# Learned estimates of DFT results for real and hypothetical materials

We ran ML-r2SCAN+rVV10 with HSE06 band edges on Fm-3m Ca(110) on I4/mmm Ca4P2O(001), fit 2 (remark: this method failed a lab check) and found that its Schottky barrier height for electrons is 0.03 eV.

We ran ML-r2SCAN+U on NiCo2F6 in P42/mnm and found that its electron effective mass m* is 11.5 m₀.

We ran ML-r²SCAN on amorphous HfO2 with a crystalline NbTaN2 metal gate (remark: a learned potential made the glass) and found that its unrelaxed Wad is 1.46 J m⁻².

We ran ML-r²SCAN on SrMg2AsP in C2 (at 300 K) and found that its κL (isotopically pure) is 3.7 W/(m K).

When Tb3Mg2CuAu in P-3m1 is calculated with ML-r²SCAN, the free-carrier plasma frequency is 3.03 eV.

We ran ML-r2SCAN+rVV10 with HSE06 band edges on Pnma CuSbS2(001) on Pnma Sb2S3(101), fit 3 and found that its valence band offset ΔEv (positive if lower in the substrate) is 0.58 eV.

We ran ML-r²SCAN on Cs3Y2(TaO4)3 in Ia-3d and found that its optical dielectric constant calculated with r2SCAN is 3.23.

We ran ML-DD-RSH-CAM on a Se-on-S antisite defect in Na3TaSeS3 in R3m (remark: further charges may be stable) and found that its (+/0) defect level above the top of the valence band is 0.73 eV.